A fitted model's guesses for possibly hypothetical materials (not calculations).

We ran an ML model of a dielectric-dependent hybrid + spin-orbit coupling on a KTaxNb1−xO3 (x = 0.25)/KTaO3 heterostructure grown on KTaO3(001) (remark: this method failed a lab check) and found that its valence band offset ΔE_v (positive if lower in the second layer) is 0.2 eV.